| Crystal | Theory | Remark | per-atom formation energy [eV atom⁻¹] |
|---|---|---|---|
| amorphous Nb69Ge31 oxide | ML-r2SCAN+rVV10 | a learned potential made the glass | -2.52 |
| amorphous Ti63B22P8Fe7 | ML-r2SCAN meta-GGA | a learned potential made the glass | -0.39 |
| glassy Ga–Te (15 at.% Ga and 85 at.% Te) | ML-r2SCAN+rVV10 | a learned potential made the glass | -0.03 |
| glassy W0.54Al0.32La0.14Ox | ML-r2SCAN+rVV10 | a learned potential made the glass | -2.68 |
| amorphous Si95Zr5 oxynitride with 33% N | ML-r2SCAN+rVV10 | a learned potential made the glass | -2.26 |
| glassy SiCNH (atomic ratio Si:C:N:H = 13:63:16:8, ρ = 2.088 g/cm³) | ML-r2SCAN+rVV10 | a learned potential made the glass | 0.13 |
| glassy Ga–Ge–Sb (29 at.% Ga, 35 at.% Ge and 36 at.% Sb) | ML-r2SCAN+rVV10 | a learned potential made the glass | 0.09 |
| glassy ScAlOx (Sc:Al = 61:39) | ML-r2SCAN+rVV10 | a learned potential made the glass | -3.57 |
| amorphous K3Ta64Sb33 | ML-r2SCAN+rVV10 | a learned potential made the glass | 0.04 |
| glassy silicon lanthanum oxynitride (Si0.88La0.12O1.073N0.578) | ML-r2SCAN+rVV10 | a learned potential made the glass | -2.32 |
| glassy aluminum boron oxide (B/(Al+B) = 0.05) | ML-r2SCAN+rVV10 | a learned potential made the glass | -3.19 |
| a-Co–Fe–Y (76 at.% Co, 13 at.% Fe and 11 at.% Y) | ML-r2SCAN meta-GGA | a learned potential made the glass | 0.03 |
| amorphous Ag19Sb20Se54S7 | ML-r2SCAN+rVV10 | a learned potential made the glass | -0.08 |
| glassy Hf0.66Al0.22Ta0.12Ox | ML-r2SCAN+rVV10 | a learned potential made the glass | -3.54 |
| amorphous Hf95Si5 oxynitride with 45% N | ML-r2SCAN+rVV10 | a learned potential made the glass | -2.76 |
| glassy Ga0.59B0.24Zr0.17Ox | ML-r2SCAN+rVV10 | a learned potential made the glass | -2.42 |